- glassy ZrAsSe (atomic ratio Zr:As:Se = 48:17:35): ML-r2SCAN with HSE06's shift (remark: a learned potential made the glass; this method failed a lab check) estimated Tauc gap 2.39 eV
- glassy Hf<sub>17.2</sub>Si<sub>12.6</sub>Mg<sub>5.3</sub>O<sub>64.9</sub>: ML-r2SCAN with HSE06's shift (remark: a learned potential made the glass; this method failed a lab check) estimated Tauc gap 5.90 eV
- amorphous Ta62Mg34Sr4 oxynitride with 6% N: ML-r2SCAN with HSE06's shift (remark: a learned potential made the glass; this method failed a lab check) estimated Tauc gap 4.44 eV
- glassy Ba<sub>23.2</sub>Hf<sub>8.1</sub>W<sub>7.3</sub>O<sub>61.4</sub>: ML-r2SCAN with HSE06's shift (remark: a learned potential made the glass; this method failed a lab check) estimated Tauc gap 4.62 eV
- amorphous Ni92Al8 oxide: ML-r2SCAN with HSE06's shift (remark: a learned potential made the glass; this method failed a lab check) estimated Tauc gap 3.92 eV
- amorphous Mo68Ta24La8 oxide: ML-r2SCAN with HSE06's shift (remark: a learned potential made the glass; this method failed a lab check) estimated Tauc gap 4.06 eV
- amorphous Si93Y7 oxynitride with 69% N: ML-r2SCAN with HSE06's shift (remark: a learned potential made the glass; this method failed a lab check) estimated Tauc gap 4.64 eV
- glassy Zr<sub>16</sub>Al<sub>11.2</sub>Nb<sub>6.8</sub>O<sub>65.9</sub>: ML-r2SCAN with HSE06's shift (remark: a learned potential made the glass; this method failed a lab check) estimated Tauc gap 4.49 eV
- glassy GeTeSe (atomic ratio Ge:Te:Se = 34:52:14): ML-r2SCAN with HSE06's shift (remark: a learned potential made the glass; this method failed a lab check) estimated Tauc gap 0.60 eV
- glassy B<sub>25.5</sub>Al<sub>12.6</sub>Zn<sub>2.4</sub>O<sub>59.5</sub>: ML-r2SCAN with HSE06's shift (remark: a learned potential made the glass; this method failed a lab check) estimated Tauc gap 6.54 eV
- glassy W<sub>18.7</sub>Y<sub>10.1</sub>O<sub>71.2</sub>: ML-r2SCAN with HSE06's shift (remark: a learned potential made the glass; this method failed a lab check) estimated Tauc gap 4.33 eV
- glassy Al<sub>24.4</sub>Bi<sub>15.6</sub>O<sub>60</sub>: ML-r2SCAN with HSE06's shift (remark: a learned potential made the glass; this method failed a lab check) estimated Tauc gap 3.78 eV